Within ML-HSE06 with spin-orbit coupling, Sr10CuB5N12 (Imma) is found to have an estimated VBM–CBM gap of 2.27 eV.